Machine-learning estimates, not calculations

PaIr3(110) [Pm-3m] on KSmS2(10-14) [R-3m] | ML-estimated r2SCAN+rVV10 (remark: this method failed a lab check: work of separation) | work of separation 1.83 J m⁻²
Mn2Au(110) [I4/mmm] on FeAl3Si2(110) [Pbcn] | ML-estimated r2SCAN+rVV10 | work of separation 2.68 J m⁻²